the calcium samarium dysprosium selenide CaSm<sub>3</sub>Dy<sub>3</sub>Se<sub>8</sub> (R-3m) was studied in ML-r2SCAN+rVV10, where its plasma frequency equals 4.1 eV.

O<sub>5</sub>Sb<sub>2</sub>Sr (Cmcm) was studied in ML-DFT (r2SCAN), where its plasma frequency equals 2.4 eV.

Within ML-DFT (r2SCAN), Sr4PdPt (P4/mmm) is found to have a plasma frequency of 2.2 eV.

Ni4CuZn5 (P4/mmm) was studied in ML-DFT (r2SCAN), where its plasma frequency equals 6.1 eV.